Machine-learning estimates, not calculations

crystal; theory; remark; ideal work of separation (W_sep) [J m⁻²]
Pnnm PtGe2(110) on F-43m TiPtGe(110); ML-estimated r2SCAN+rVV10; this method failed a lab check: work of separation; 2.39
ThNi2 (10-10) [P6/mmm] on top of VNi3 (101) [I4/mmm]; ML-estimated r2SCAN+rVV10; -; 5.2